- rhombohedral RbErS2(0001)/rhombohedral SmSI(0001) heterostructure: ML-r2SCAN+rVV10 with HSE06 band edges (remark: 4f levels left out) valence band offset of the film with respect to the substrate 2.5 eV